a film of K2MgH4(001) on SrSi6N8(100) was studied in ML-r²SCAN+rVV10 with HSE06 band edges, where its ΔEv (film relative to the substrate) equals 0.15 eV.
A neutral actinium vacancy (V(Ac)) in rhombohedral Ac3SbTe6 (R-3m) (at the Ac-rich extreme) was studied in ML-r²SCAN+rVV10, where its formation enthalpy equals 6.51 eV.
The (2 0 1) facet of orthorhombic Au6Ge5S9 (P222_1) was studied in ML-r²SCAN+rVV10, where its surface energy equals 0.46 J/m².
Within ML-r²SCAN with HSE06 band edges, nitrogen incorporated on the oxygen sublattice (N(O)) in γ-Ca2GeO4 (at the allowed chemical potentials that minimize its formation energy) (remark: further charges may be stable) is found to have a defect formation energy at mid-gap of 2.82 eV.
trigonal ScMgPt2Be2 (P-3m1) was studied in ML-r2SCAN meta-GGA, where its bulk modulus equals 128 GPa.
The (107) surface of Co4Pd3 (I4/mmm) was studied in ML-r2SCAN meta-GGA, where its surface energy equals 1.85 J/m².
The (21-30) surface of Nb2Pd3Si (P63/mmc) was studied in ML-r2SCAN meta-GGA, where its workfunction equals 4.37 eV.
monoclinic YAg3In2 (C2/m) was studied in ML-r2SCAN meta-GGA, where its ωp equals 4.02 eV.